Approximate values: calculated results with some random noise added.

Checked the approximate HSE06 relative energy E_rel at the gallium site in the 4th atomic plane of GaAs (main interface site as reference) for Fe incorporated on Al or Ga sites at the Al0.5Ga0.5As/GaAs(001) heterojunction interface (1.56×10¹⁴ per cm²) and got about 0.0 eV.
Modelling Ca on Al's site next to Hf on Al's site in alpha-Al2O3 (R-3c) with approximate HSE06, one finds that the ε(0/-) − Ev is about 7.66 eV.
Evaluating the Ec(second layer) - Ec(first layer) for the Y0.5La0.5ScO3–SrHf0.25Zr0.75O3 heterointerface, coherently strained to (001)-oriented SrZr0.75Hf0.25O3 (remark: this method failed a lab check: barrier for electrons) with approximate dielectric-dependent hybrid + spin-orbit coupling gives about -0.6 eV.
For Ge on (001)-oriented Si0.25Ge0.75 with N occupying Ge or Si lattice sites at the interface (1.59×10¹⁴ per cm²) (remark: another sort of site lies lower; the alloy is an ordered stand-in), approximate r2SCAN gives the E_seg (from bulk Ge) as -0.21 eV.
Result for the 2D heterostructure TeO2/BiITe, approximate r2SCAN+rVV10 with HSE06 band edges level, Ec(top layer) - Ec(bottom layer): 1.88 eV.
For S_N at the In0.25Ga0.75N/GaN(0001) interface (2.85×10¹⁴ per cm²), we find the approximate HSE06 interfacial segregation energy relative to bulk GaN to be about -0.5 eV.
At the approximate r2SCAN+rVV10 with HSE06 band edges level, the Ec(top layer) - Ec(bottom layer) for the 2D heterostructure PtSSe/BiTeCl is 1.34 eV.
The binding energy (energy released on pairing) for EF at the CBM obtained with approximate HSE06 for Ca on La's site next to Sr on La's site in rhombohedral LaAlO3 (R-3c) is about -0.2 eV.
The approximate r2SCAN functional places the interfacial segregation energy relative to bulk In0.5Ga0.5As for Sn incorporated on Ga or In sites at the In0.5Ga0.5As/InP(001) heterojunction interface (0.72×10¹⁴ per cm²) at 0.05 eV.
With approximate r2SCAN+rVV10 with HSE06 band edges, the Ev(film) - Ev(substrate) for C2/m Al2O3(100) on Cm InGa3N4(010) [wurtzite (11-20)] is -1.43 eV.
For N_O-Na_Mg in periclase (magnesia), the approximate r2SCAN binding energy (energy released on pairing) for (N_O–Na_Mg)^- formed from N_O^0 + Na_Mg^- is 0.21 eV.
Turning to Be on In's site next to P on In's site in zinc-blende InP (F-43m), the approximate r2SCAN binding energy (energy released on pairing) for (Be_In–P_In)^- formed from Be_In^- + P_In^0 amounts to about 0.10 eV.
The predicted E_mig along [0 0 1] for Mn migration by the interstitial mechanism in GeO2 (P42/mnm, rutile, charge +3, unpaired electrons: 4), using approximate HSE06, is 0.44 eV.
